Estimated by a model fitted to DFT

## germanium-I, substitutional Li atom neighboring an interstitial Ni atom
ML-predicted HSE06 results
remark: shallow levels aren't counted
(3-/-) charge transition level above the VBM: 0.74 eV

## diamond cubic Si in Fd-3m, Sb on Si's site next to interstitial Cu
ML-HSE06 results
remark: shallow levels aren't counted
(0/+) charge transition level above the VBM: 0.89 eV